Properties predicted by machine learning for materials that may not exist

1. amorphous Hf69Mg21Y6Si4 oxide: ML-r2SCAN+rVV10 (remark: a learned potential made the glass) density 8.04 g/cm³
2. Ba3Yb2O5Se in P21/m: ML-HSE06 electronic permittivity 4.05
3. ZrNiZn11 in C2/m: ML-r2SCAN formation energy -0.20 eV/atom
4. amorphous Si-Al-Nb-La-O-N (cation ratio Si:Al:Nb:La = 47:24:15:14, N/(N+O) = 0.41): ML-r2SCAN+rVV10 (remark: a learned potential made the glass) density 3.95 g/cm³